Output of a DFT surrogate for possibly hypothetical materials (not first-principles results)

We ran ML-r2SCAN+rVV10 with HSE06 band edges on 1L-MoSe2 in contact with VN(100) (remark: this method failed a lab check) and found that its n-type Schottky barrier is 0.34 eV. We ran ML-r2SCAN+rVV10 with HSE06 band edges on 1L-PdSe2 in contact with Cr(100) (remark: this method failed a lab check) and found that its n-type Schottky barrier is 1.31 eV. When 1L-SnS2 in contact with Os(10-10) is calculated with ML-r2SCAN+rVV10 with HSE06 band edges (remark: this method failed a lab check), the n-type Schottky barrier is 0.84 eV. We ran ML-r2SCAN+rVV10 with HSE06 band edges on 1L-SnS in contact with VN(100) (remark: this method failed a lab check) and found that its n-type Schottky barrier is 0.60 eV. We ran ML-r2SCAN+rVV10 with HSE06 band edges on monolayer WSi2N4 on Ag(111) (remark: this method failed a lab check) and found that its n-type Schottky barrier is 0.67 eV. We ran ML-r2SCAN+rVV10 with HSE06 band edges on 1L-ZrS3 in contact with TaS2 (remark: this method failed a lab check) and found that its n-type Schottky barrier is 1.38 eV. When monolayer GaTe on Ag(111) is calculated with ML-r2SCAN+rVV10 with HSE06 band edges (remark: this method failed a lab check), the n-type Schottky barrier is 0.42 eV. When 1L-InSe in contact with In(101) is calculated with ML-r2SCAN+rVV10 with HSE06 band edges (remark: this method failed a lab check), the n-type Schottky barrier is 0.11 eV. We ran ML-r2SCAN+rVV10 with HSE06 band edges on 1L-GaS in contact with Mo(111) (remark: this method failed a lab check) and found that its n-type Schottky barrier is 1.00 eV. When 1L-antimonene in contact with Zn(10-10) is calculated with ML-r2SCAN+rVV10 with HSE06 band edges (remark: this method failed a lab check), the n-type Schottky barrier is 0.79 eV. We ran ML-r2SCAN+rVV10 with HSE06 band edges on 1L-WSe2 in contact with Au(100) (remark: this method failed a lab check) and found that its n-type Schottky barrier is 0.93 eV. We ran ML-r2SCAN+rVV10 with HSE06 band edges on monolayer HfSe2 on VS2 (remark: this method failed a lab check) and found that its n-type Schottky barrier is 0.77 eV. We ran ML-r2SCAN+rVV10 with HSE06 band edges on 1L-BiOI in contact with VN(100) (remark: this method failed a lab check) and found that its n-type Schottky barrier is -0.51 eV. When 1L-α-In2Se3 (octahedral In down) in contact with Y(0001) is calculated with ML-r2SCAN+rVV10 with HSE06 band edges (remark: this method failed a lab check), the n-type Schottky barrier is 0.05 eV. When monolayer h-BN on Re(0001) is calculated with ML-r2SCAN+rVV10 with HSE06 band edges (remark: this method failed a lab check), the n-type Schottky barrier is 2.15 eV. When 1L-GeS in contact with NiSi2(111) is calculated with ML-r2SCAN+rVV10 with HSE06 band edges (remark: this method failed a lab check), the n-type Schottky barrier is 1.12 eV.